# A fitted model's guesses

At the ML-r2SCAN level, Zr3PdAl3Si2 [P-62m] shows a R at the reflectance dip of 46.9 %. At the ML-r2SCAN level, Cr3 Ni6 Pd2 Ti3 [P4mm] shows a R at the reflectance dip of 54.9 %. According to ML-r2SCAN, NbZnSi2 [Pmmn] has a R at the reflectance dip of 47.8 %. At the ML-r2SCAN level, Zr2In2Sn [Cmcm] shows a R at the reflectance dip of 50.0 %. According to ML-r2SCAN, K4Pu3H2Se6 [I41md] has a R at the reflectance dip of 15.7 %. According to ML-r2SCAN, La3 Si4 Th2 Y3 [Im-3m] has a R at the reflectance dip of 47.3 %. According to ML-r2SCAN, Pt2MgCa [P4/mmm] has a R at the reflectance dip of 55.8 %. At the ML-r2SCAN level, Ca3Zn2In3 [C2/m] shows a R at the reflectance dip of 53.5 %. At the ML-r2SCAN level, Sr5Cu4Ga [P4/mmm] shows a R at the reflectance dip of 40.9 %. According to ML-r2SCAN, LuRhCu2 [P21/m] has a R at the reflectance dip of 52.0 %. At the ML-r2SCAN level, Cr1 Ni3 Te4 [P-43m] shows a R at the reflectance dip of 29.0 %. According to ML-r2SCAN, Hf1 P4 Pd6 Ta1 [P4/mmm] has a R at the reflectance dip of 45.3 %. According to ML-r2SCAN, Co8NiBiAu2 [F-43m] has a R at the reflectance dip of 55.1 %. According to ML-r2SCAN, Sc4Ru2PdSn [R-3m] has a R at the reflectance dip of 37.6 %. At the ML-r2SCAN level, SrLaPd2P2 [P63/mmc] shows a R at the reflectance dip of 30.4 %. At the ML-r2SCAN level, B2 P1 Pt8 [C2/m] shows a R at the reflectance dip of 49.6 %. At the ML-r2SCAN level, Bi2 Pd6 Te1 [Immm] shows a R at the reflectance dip of 45.3 %. At the ML-r2SCAN level, In2 Mg1 Sn5 [Imm2] shows a R at the reflectance dip of 80.0 %. According to ML-r2SCAN, Cu4 Rh1 Sc1 [C2/m] has a R at the reflectance dip of 51.6 %. According to ML-r2SCAN+rVV10, Au2GaSnSe4 [I-4] has a R at the reflectance dip of 27.6 %. According to ML-r2SCAN, O6RhZn5 [Immm] has a R at the reflectance dip of 12.6 %. According to ML-r2SCAN, Ag3 B1 Ga2 Pd3 [C2/c] has a R at the reflectance dip of 51.1 %. According to ML-r2SCAN, LaMg3Ti14Au2 [P4mm] has a R at the reflectance dip of 51.9 %. At the ML-r2SCAN level, Eu2O2Se [I4/mmm] shows a R at the reflectance dip of 5.6 %. At the ML-r2SCAN level, N8 Nb3 Ti1 Zr3 [R-3m] shows a R at the reflectance dip of 19.2 %. According to ML-r2SCAN, Ge1 S2 Se3 Y6 [C2/m] has a R at the reflectance dip of 16.1 %. According to ML-r2SCAN, Ga6 Ni4 Y1 [P-6m2] has a R at the reflectance dip of 45.1 %. At the ML-r2SCAN level, B1 Pt3 Zn1 [Pn-3] shows a R at the reflectance dip of 51.2 %. According to ML-r2SCAN+rVV10, Y6AuBi5 [P42/mmc] has a R at the reflectance dip of 40.3 %. At the ML-r2SCAN level, Ge1 N1 Si1 Y4 [C2/m] shows a R at the reflectance dip of 37.7 %. According to ML-r2SCAN, Cu1 Hf4 Rh5 [P4/mmm] has a R at the reflectance dip of 38.3 %. At the ML-r2SCAN level, As3 S4 Sc8 Se1 [R-3m] shows a R at the reflectance dip of 17.4 %.